monoclinic C₈H₂O₄F₄·2H₂O (space group P2₁/c), vacancy on the F sublattice by ML-DD-RSH-CAM (remark: further charges may be stable) => transition level above valence band (+1/0) 3.3 eV
rhombohedral Gd₃AlO₆ (space group R-3), In on the Gd site by ML-HSE06 (remark: further charges may be stable) => transition level above valence band (+1/0) 0.6 eV
Li2O (space group Fm-3m), Fe on Li's site by ML-HSE06 (remark: further charges may be stable) => transition level above valence band (+1/0) 4.7 eV
Sr5Tc2Se3S6 (space group Cm), N on Se's site by ML-r2SCAN with HSE06 band edges (remark: further charges may be stable) => transition level above valence band (+1/0) 0.3 eV
tetragonal Sr₂ZnN₂ (space group I4/mmm), Se on the N site by ML-HSE06 (remark: further charges may be stable) => transition level above valence band (+1/0) 1.5 eV
tetragonal Ga₂S₃ (space group I4₁/amd), F on the S site by ML-DD-RSH-CAM (remark: further charges may be stable) => transition level above valence band (+1/0) 2.5 eV
MgBr2·2H2O (space group C2/m), H on Br's site by ML-DD-RSH-CAM (remark: further charges may be stable) => transition level above valence band (+1/0) 4.8 eV
Ga2O3 (space group Pbcn), F on O's site by ML-HSE06 (remark: further charges may be stable) => transition level above valence band (+1/0) 4.4 eV
CdGa2Te4 (space group I-4), Sn on Ga's site by ML-HSE06 (remark: further charges may be stable) => transition level above valence band (+1/0) 1.4 eV
CuB2P5 (space group I-42m), P on B's site by ML-r2SCAN+rVV10 with HSE06 band edges (remark: further charges may be stable) => transition level above valence band (+1/0) 0.8 eV
cubic YSc₃O₆ (space group Ia-3), Mg on the Y site by ML-HSE06 (remark: further charges may be stable) => transition level above valence band (+1/0) 0.6 eV
monoclinic PON (space group Cc), Al on the N site by ML-DD-RSH-CAM (remark: further charges may be stable) => transition level above valence band (+1/0) 3.2 eV